{"compound": "ClB3", "space_group": "R-3m", "system": "at 300 K", "method": "ML-r2SCAN", "κ_lat without phonon-isotope scattering [W m⁻¹ K⁻¹]": 31.6}
{"compound": "ZnCoRhO4", "space_group": "Imma", "system": "at 300 K", "method": "ML-r²SCAN+U", "κ_lat without phonon-isotope scattering [W m⁻¹ K⁻¹]": 49}
{"compound": "triclinic SrAlSiH", "space_group": "P1̄", "system": "at 300 K", "method": "ML-r2SCAN", "κ_lat without phonon-isotope scattering [W m⁻¹ K⁻¹]": 6.7}
{"compound": "monoclinic Ga₂AlSbTe₆", "space_group": "Cm", "system": "at 300 K", "method": "ML-r²SCAN+rVV10", "κ_lat without phonon-isotope scattering [W m⁻¹ K⁻¹]": 1.22}
{"compound": "Ca2BeO3", "space_group": "Fmmm", "method": "ML-r2SCAN", "isotope-pure κph at T = 300 K, averaged over directions (BTE, r2SCAN) [W m⁻¹ K⁻¹]": 6.1}
{"compound": "monoclinic Zn₂I₅Cl", "space_group": "C2/c", "system": "at 300 K", "method": "ML-r2SCAN", "κ_lat without phonon-isotope scattering [W m⁻¹ K⁻¹]": 0.33}
{"compound": "rhombohedral SbIr₃S₆", "space_group": "R3", "system": "temperature: 300", "method": "ML-r2SCAN", "isotope-pure κph at T = 300 K, averaged over directions (BTE, r2SCAN) [W m⁻¹ K⁻¹]": 12.6}
{"compound": "tetragonal BaBrF (barium fluorobromide)", "space_group": "P4/nmm", "system": "at 300 K", "method": "ML-r²SCAN+rVV10", "κ_lat without phonon-isotope scattering [W m⁻¹ K⁻¹]": 2.70}
{"compound": "monoclinic Ba₅CaS₆ (barium calcium sulfide)", "space_group": "C2/m", "system": "at 300 K", "method": "ML-r²SCAN+rVV10", "κ_lat without phonon-isotope scattering [W m⁻¹ K⁻¹]": 3.9}
{"compound": "orthorhombic Sr₈Nb₃NiN₁₁ (strontium niobium nickel nitride)", "space_group": "Pmn2₁", "method": "ML-r2SCAN", "isotope-pure κph at T = 300 K, averaged over directions (BTE, r2SCAN) [W m⁻¹ K⁻¹]": 2.21}
{"compound": "tetragonal LaNdO₂Se", "space_group": "I4mm", "system": "temperature: 300", "method": "ML-r2SCAN", "isotope-pure κph at T = 300 K, averaged over directions (BTE, r2SCAN) [W m⁻¹ K⁻¹]": 7.3}
{"compound": "CdAsP", "space_group": "I212121", "method": "ML-r2SCAN", "isotope-pure κph at T = 300 K, averaged over directions (BTE, r2SCAN) [W m⁻¹ K⁻¹]": 4.2}
{"compound": "cubic CaLa₂Se₄ (calcium lanthanum selenide)", "space_group": "Fd3̄m", "system": "at 300 K", "method": "ML-r²SCAN+rVV10", "κ_lat without phonon-isotope scattering [W m⁻¹ K⁻¹]": 2.57}
{"compound": "monoclinic CsKNi₃S₄ (cesium potassium nickel sulfide)", "space_group": "Cm", "method": "ML-r2SCAN", "isotope-pure κph at T = 300 K, averaged over directions (BTE, r2SCAN) [W m⁻¹ K⁻¹]": 1.78}
{"compound": "orthorhombic Ca₂BN₂F", "space_group": "Pnma", "system": "at 300 K", "method": "ML-r2SCAN", "κ_lat without phonon-isotope scattering [W m⁻¹ K⁻¹]": 4.5}
{"compound": "orthorhombic Sr₄Zn₆Pb₅O₂₀ (strontium zinc lead oxide)", "space_group": "Imma", "method": "ML-r2SCAN", "isotope-pure κph at T = 300 K, averaged over directions (BTE, r2SCAN) [W m⁻¹ K⁻¹]": 2.02}